Neural-network predictions (not first-principles results):

1. W<sub>18</sub>CS<sub>35</sub> (P3m1): ML-r2SCAN+rVV10 hole mass 1.03 m_e
2. Re on an a-SiO<sub>2</sub> substrate: ML-r2SCAN (remark: a learned potential made the glass) unrelaxed work of separation 1.35 J/m²